Estimated by a model fitted to DFT

formula; space group; system; method; remark; result
monoclinic HfO2; -; C-on-Hf substitution as a nearest neighbour of F at an interstitial site; ML-HSE06; shallow levels aren't counted; transition level below conduction band (+1/0) 4.87 eV
4H-silicon carbide; P63mc; complex of a vanadium-on-Si substitution and a Zn-on-Si substitution; ML-DFT-HSE06; shallow levels aren't counted; E_CBM - E(-/2-) 1.08 eV